Sr8Ca3LaSi8 (I-4m2, #119) by ML-r2SCAN → shear modulus G 26.2 GPa
ordered Sn0.25Ge0.25Si0.5 (I2_12_12_1, #24) by ML-r2SCAN → shear modulus G 51 GPa